# ML estimates for materials that may not exist

crystal  functional  remark  work of separation [J/m2]
TaN-terminated ε-TaN-structured tantalum nitride (0001) with a rhodium (111) overlayer  ML-r2SCAN+rVV10  this method failed a lab check  2.9